Estimates from a network trained on simulations for possibly hypothetical materials (not first-principles results).

Task: estimate the ML-HSE06+SOC result for a Cd0.3125Zn0.6875Se/GaAs heterostructure, strained to GaAs (001) (remark: this method failed a lab check).
Answer: valence band lineup (Zn0.6875Cd0.3125Se measured from GaAs) -0.77 eV

Q: What does ML-HSE06+SOC give for a ZnTe/Hg0.375Zn0.625S0.3125Te0.6875 heterostructure, strained to In0.75Ga0.25Sb (001) (remark: this method failed a lab check)?
A: The valence band lineup (ZnTe measured from Hg0.375Zn0.625S0.3125Te0.6875) is -0.06 eV.